Estimates, from a fitted model

# ML-estimated direct bandgap [electron volts]; ML-estimated average atomic volume [Å³]; ML-estimated hardness [HV]; ML-estimated coefficient of thermal conductivity [W/(m K)]
RbCaPS₄, 3.87 26.1 169 1.3
Mg₂SbN₃, 3.34 13.39 884 17
rhombohedral samarium silver selenide (SmAgSe₂) (R3m), 1.91 25.4 147 0.8
cubic potassium yttrium rubidium chloride (K₂YRbCl₆) (Fm3̄m), 6.80 32.6 53 1.1
S6Se7, 2.46 26.7 50.0 1.8
silver bismuth sulfide (Ag₃BiS₃), 1.70 22.1 106 0.28
dysprosium aluminum bromide (DyAl₃Br₁₂), 5.14 34.7 75 0.57
Ta₀.₅Hf₀.₇₁N₀.₅O₁.₂₉, 1.64 11.78 1791 7.1
K4Re3Si2P11, 1.50 22.2 530 3.1
TaAs2NO6, 3.89 15.09 402 2.2
potassium ytterbium oxide (KYbO₂), 3.46 15.27 507 4.3
BiCa2NbO6, 3.69 13.74 570 1.3
K₉Mn₂Sb₃S₁₆, 2.51 27.7 123 0.9
magnesium gallium telluride (MgGa₂Te₄), 1.76 31.2 244 2.1
Cs2AgBiBr5.28I0.72, 2.52 37.1 74 0.31
vanadium hydride (VH₅), 3.19 7.54 268 6.6
Ba4MnO6, 2.44 17.09 572 1.3
Ge₀.₉₇In₀.₀₃, 0.73 23.1 589 10
SnSe₀.₉₉Br₀.₀₁, 1.03 26.8 63 1.5
Rb₃Sb₁.₄Ho₀.₆Cl₉, 3.70 31.4 77 0.40
Li3NbTe4, 2.06 32.2 129 2.1
aluminum indium sulfide (AlIn₆S₁₀), 2.81 22.6 272 1.4
SSi₀.₉₁Ge₀.₀₉, 2.07 22.2 308 3.3
YbGa2O4, 3.02 11.79 1242 5.8